Estimates, from a fitted model

For each compound: ML-estimated average volume per atom [Å³]; ML-estimated highest optical phonon frequency [cm⁻¹]
LuAg: 22.1 109
MgZn3Se4O12: 13.62 830
La₆Cr₃B₄O₂₄: 13.05 1351
Ca₅Mo₂N₇: 15.58 953
NaCa₃Si₂H₇F₃: 12.25 1638
V₅Te: 14.90 324
Na₂Zn₂P₂O₇F₂: 11.69 1161
CeV2Br2O8: 16.81 935